{"formula": "Cs1 Ir1 Pt1 Si2", "sg": "I-4m2", "xc": "ML-r2SCAN", "volume [Å³/atom]": 24.8}
{"formula": "SiN (silicon mononitride)", "sg": "P63/mmc", "xc": "ML-r²SCAN+rVV10", "gap slope with pressure [meV/GPa]": -97}
{"formula": "Mg4 S1 Te3", "sg": "Imm2", "xc": "ML-r2SCAN", "highest longitudinal phonon frequency at gamma [cm-1]": 356}
{"formula": "Fe7 Mg1 Pd5 Rh1 Ti4", "sg": "Pmmn", "xc": "ML-r2SCAN", "highest plasma frequency [eV]": 3.50}
{"formula": "Ag2 Ba1 Bi2", "sg": "C2/m", "xc": "ML-r2SCAN", "permittivity at 633 nm (ε2)": 16.6}
{"formula": "a-(SnO2)0.83(ZnO)0.15(HfO2)0.02", "xc": "ML-r²SCAN+rVV10", "remark": "a learned potential made the glass", "mean bond length [Å]": 2.061}
{"formula": "Bi1 Cs2 F6 Na1", "sg": "Fm-3m", "xc": "ML-r2SCAN", "electronic polarisability [Å³ per formula unit]": 14.7}
{"formula": "Hf4CuGe", "sg": "I422", "xc": "ML-r2SCAN", "lowest plasmon [eV]": 17.6}